Estimates, from a fitted model

# ML-estimated band gap [eV]; ML-estimated bulk modulus [GPa]; ML-estimated thermal conductivity λ [W/(cm K)]; ML-estimated volume per atom V₀ [Å³ per atom]
Cu1 Fe2 O12 Zr4 2.10 176 0.0312 11.28
As1 Cl1 Hg3 Se4 2.15 29.4 0.00369 26.4
Ba2 Cl2 Cu1 O2 2.08 55 0.0255 20.1
F4 Se1 (P2_12_12_1) 5.91 10.8 0.0128 15.61
Ag1 Ge1 La1 S4 2.85 46.5 0.0081 23.0
Br8 K2 Pt1 Sr1 1.93 14.1 0.00488 32.4
H1 K1 Mo1 O4 (P6_3) 4.19 23.6 0.0168 15.16
K1 Lu7 S11 2.36 65 0.0233 24.2
N3 Nb1 Zr1 1.55 234 0.077 11.37
K1.9Rb0.1AgP 1.46 21.9 0.0107 28.6
Bi2 Br1 Ce1 O4 (P4/mmm) 1.93 72 0.0164 17.72
Hf2 Pt8 Se13 0.79 68 0.0191 20.7
CaLi2PO9 5.63 59 0.0182 11.68
Cd0.9Bi0.1Se (P6_3mc) 1.61 49.1 0.0155 28.3
BaMg4Si2.8Ge0.2 0.74 52 0.0245 23.1
Na0.5GePb1.65Ba0.1S4 2.09 32.0 0.0057 24.8